{"compound": "orthorhombic promethium selenide (Pm2Se3)", "space_group": "Pnma, orthorhombic", "method": "ML-HSE06", "remark": "4f levels left out", "estimated band-gap energy [eV]": 0.92}
{"compound": "monoclinic C30H30O6S2", "space_group": "C2, monoclinic", "method": "ML-DD-r²SCANH with spin-orbit coupling", "estimated band-gap energy [eV]": 5.50}
{"compound": "B14H20O2Te2", "space_group": "P-1", "method": "ML-HSE06", "estimated band-gap energy [eV]": 3.99}
{"compound": "triclinic palladium scandium oxide (PdSc2O4)", "space_group": "P-1, triclinic", "method": "ML-HSE06", "estimated band-gap energy [eV]": 2.57}
{"compound": "orthorhombic CdV8Li2OF20", "space_group": "Cmm2, orthorhombic", "method": "ML-HSE06", "estimated band-gap energy [eV]": 1.33}
{"compound": "cubic intermetallic Y4Ti9V6Hg6", "space_group": "Pm-3n, cubic", "method": "ML-HSE06", "estimated band-gap energy [eV]": 0.00}
{"compound": "monoclinic Ti3CoSi6PdRu9", "space_group": "Pm, monoclinic", "method": "ML-HSE06", "estimated band-gap energy [eV]": 0.00}
{"compound": "La2Nb4FeO10", "space_group": "P-3m1", "method": "ML-HSE06", "estimated band-gap energy [eV]": 1.12}